Values estimated by a neural network for materials that may not exist (not first-principles results):

Compound; Symmetry; Case; Functional; Remark; Result
scandium(III) sulfide; Fddd, no. 70; ruthenium-on-scandium substitution; ML-r²SCAN with HSE06 band edges; further charges may be stable; ε(-/0) − E_v 1.55 eV
AgCuS; Pnma; Sr on Ag's site; ML-r²SCAN with HSE06 band edges; further charges may be stable; ε(0/+) − E_v 1.20 eV